Machine-learning estimates, not calculations

| crystal | method | remark | work per unit area to separate the interface into two free surfaces [J/m2] |
|---|---|---|---|
| BaMoO₃(111) (Pm3̄m) covered by TiSi₂(010) (Fddd) | ML-predicted r²SCAN+rVV10 | - | 2.8 |
| MgH₂(110) (P4₂/mnm) covered by Ag(100) (Fm3̄m) | ML-predicted r²SCAN+rVV10 | this method failed a lab check: work of separation | 1 |
| Ca₃AsN(100) (Pnma) covered by Nb₂Se(100) (C2/m) | ML-predicted r²SCAN+rVV10 | this method failed a lab check: work of separation | 1.1 |
| KAs(010) (P2₁2₁2₁) covered by ZnGeAs₂(101) (I4̄2d) | ML-predicted r²SCAN+rVV10 | - | 0.5 |
| TiGa₃(112) (I4/mmm) covered by Co(100) (Fm3̄m) | ML-predicted r²SCAN+rVV10 | - | 3.7 |
| CuI(110) (F4̄3m) covered by Rh(100) (Fm3̄m) | ML-predicted r²SCAN+rVV10 | this method failed a lab check: work of separation | 1.8 |
| Pnma ZrGe(001) on P42/mnm CrO2(110) | ML-predicted r²SCAN+rVV10 | - | 2.4 |
| 4H SiC(0001)A covered by NaScO₂(0001) (R3̄m) | ML-predicted r²SCAN+rVV10 | - | 1.1 |
| NaHoS₂(101̄4) (R3̄m) covered by HgI₂(001) (P4₂/nmc) | ML-predicted r²SCAN+rVV10 | - | 0.2 |
| PrScO₃(100) (Pnma) covered by SmSF(001) (P4/nmm) | ML-predicted r²SCAN+rVV10 | - | 1.3 |
| SnSe(010) (Cmcm) covered by PtS(101) (P4₂/mmc) | ML-predicted r²SCAN+rVV10 | - | 0.7 |
| Au(111) (Fm3̄m) covered by Hf₂Si(101) (I4/mcm) | ML-predicted r²SCAN+rVV10 | - | 3.4 |
| Pd₂B(010) (Pnnm) covered by Pd₁₆S₇(110) (I4̄3m) | ML-predicted r²SCAN+rVV10 | - | 3.3 |
| Ni₃P(100) (I4̄) covered by Cu₂SnTe₃(010) (Imm2) | ML-predicted r²SCAN+rVV10 | - | 1.6 |
| CuAu₃(111) (Pm3̄m) covered by VTc(111) (Pm3̄m) | ML-predicted r²SCAN+rVV10 | - | 3.6 |
| SiO₂(101) (I4̄2d) covered by RuAl(100) (Pm3̄m) | ML-predicted r²SCAN+rVV10 | this method failed a lab check: work of separation | 2.5 |